A fitted model's guesses (not first-principles results)

According to ML-HSE06 + SOC, CdSe0.375Te0.625/MgTe on ZnTe(001) (remark: this method failed a lab check) has a ΔE<sub>c</sub> (MgTe relative to CdSe<sub>0.375</sub>Te<sub>0.625</sub>) of 1.33 eV. According to ML-r²SCAN, Au<sub>2</sub>NiCoTa<sub>3</sub> [I4/mmm] has a modulus of elasticity in shear of 59 GPa. According to ML-r²SCAN, Si<sub>16</sub>BC<sub>14</sub>N [Pmm2] has a high-frequency dielectric constant of 6.77. At the ML-HSE06 + SOC level, the AlP/Al<sub>0.5</sub>Ga<sub>0.5</sub>As<sub>0.0625</sub>P<sub>0.9375</sub> interface, coherently strained to (001)-oriented GaAs<sub>0.8125</sub>P<sub>0.1875</sub> (remark: this method failed a lab check) shows a ΔE<sub>c</sub> (Al<sub>0.5</sub>Ga<sub>0.5</sub>As<sub>0.0625</sub>P<sub>0.9375</sub> relative to AlP) of 0.26 eV. At the ML-HSE06 + SOC level, the In<sub>0.1875</sub>Al<sub>0.5</sub>Ga<sub>0.3125</sub>P/Zn<sub>0.875</sub>Cd<sub>0.125</sub>S<sub>0.25</sub>Se<sub>0.75</sub> interface, coherently strained to (001)-oriented Al<sub>0.625</sub>Ga<sub>0.375</sub>P (remark: this method failed a lab check) shows a ΔE<sub>c</sub> (Zn<sub>0.875</sub>Cd<sub>0.125</sub>S<sub>0.25</sub>Se<sub>0.75</sub> relative to In<sub>0.1875</sub>Al<sub>0.5</sub>Ga<sub>0.3125</sub>P) of 0.00 eV. At the ML-r2SCAN+rVV10 level, an AlNaS<sub>2</sub>(110) slab [P-4m2] shows a surface formation energy of 0.54 J/m². According to ML-DD-r2SCANH, PdSb32O47 [P1] has an estimated bandgap of 2.76 eV. At the ML-GGA-PBEsol level, Zr24N31 [R3] shows a modulus of elasticity in shear of 106 GPa. According to ML-HSE, the (110) surface of Na3InTeSe2 [Fm-3m] (from the bulk band edges) has an ionisation energy of 4.87 eV. At the ML-r2SCAN+rVV10 level, VCu3P2 [P4/nmm] shows a formation energy per atom of -0.28 eV/atom. According to ML-r²SCAN, the Mg<sub>2</sub>Cu/InP(100) interface has an interfacial energy γ of 0.06 J/m². At the ML-r2SCAN+rVV10 level, non-crystalline C<sub>58</sub>Si<sub>33</sub>Ta<sub>9</sub> (density 2.076 g/cm³) (remark: a learned potential made the glass) shows a tensile modulus of 148 GPa.